## IrNi3Se5 [Pmn21, orthorhombic]
ML-r2SCAN+U results
maximum atomic magnetic moment μ_max: 0.77 Bohr magnetons